Surrogate-model predictions

With ML-r²SCAN+rVV10, we obtain for NbSi2(0001) (P6_222) on TiAl(001) (P4/mmm) a work of separation of 4.59 J/m².
With ML-r²SCAN+rVV10, we obtain for CuAu(101) on top of NbB(111) (remark: this method has passed no lab check, and failed one on pairs that react) a work of separation of 3.21 J/m².